Approximate values: calculated results with some random noise added.

The approximate HSE06+SOC functional places the electron barrier from the first layer into the second for the SiGe (Ge content 6.25%)/SiGe (Ge content 25%) heterojunction on Si0.9375Ge0.0625(001) at 0.1 eV.
Within the approximate dielectric-dependent hybrid+SOC approximation, the electron barrier from the first layer into the second for SrZrO3/BaZrO3 on LaInO3(001) (remark: this method failed a lab check: barrier for electrons) takes the value about -0.82 eV.
In approximate HSE06+SOC, the electron barrier from the first layer into the second associated with the In0.625Al0.0625Ga0.3125P/InGaAs (In content 18.75%) heterojunction on GaAs(001) is about -0.19 eV.
In this work, the electron barrier from the first layer into the second for the AlSb/In0.125Al0.875As0.375Sb0.625 heterojunction on GaSb(001) at the approximate HSE06+SOC level is about -0.29 eV.
Based on approximate dielectric-dependent hybrid+SOC, the electron barrier from the first layer into the second for the KNbO3/Sr0.5Ca0.5ZrO3 heterojunction on Sr0.5Ca0.5ZrO3(001) (remark: this method failed a lab check: barrier for electrons) is estimated at about 2.44 eV.
